Compound & Symmetry & Theory & Static dielectric constant \\
\hline
orthorhombic Be2K2O7Si2 & #34 & ML-r2SCAN meta-GGA & 6.03 \\